These calculated values have been blurred a little, so none is exact

{"compound": "BAs", "space_group": "F-43m", "system": "Be migration by the vacancy mechanism, zinc-blende, on B's site, paired with a vacancy of B, charge -4", "method": "approximate r²SCAN", "remark": "The guest and the vacancy have formal charges of one sign, so they may repel, and be kept together only by the definition; In r2SCAN a form with the empty site further from the guest, or the host further rearranged, lies up to 0.3 eV below the lowest compact form; The r2SCAN search in 216 sites also met a path whose top is at only about 3.1 eV", "three-dimensional migration energy [eV]": 3.73}
{"compound": "rhombohedral lanthanum aluminum oxide", "space_group": "R-3c", "system": "Ga(i) migration, rhombohedral, charge state +3", "method": "approximate r²SCAN", "energy barrier for migration along [1 2 -1] [eV]": 0.66}
{"compound": "tetragonal titanium(IV) oxide", "space_group": "I4_1/amd", "system": "Cl(i) migration, anatase, charge state +1", "method": "approximate HSE06", "migration barrier in the (0 0 1) plane [eV]": 1}
{"compound": "BN", "space_group": "F-43m", "system": "Mo migration by the interstitial mechanism, zinc-blende, charge +2", "method": "approximate r²SCAN", "three-dimensional migration energy [eV]": 1.81}